Surrogate-model predictions

| compound | space group | system | method | migration barrier [eV] |
|---|---|---|---|---|
| 3C-SiC | F$\bar{4}$3m, cubic | diffusion of the Mo$_{\mathrm{Si}}$-V$_{\mathrm{Si}}$ complex, charge state +1 | ML-predicted DFT-r2SCAN | 5.58 |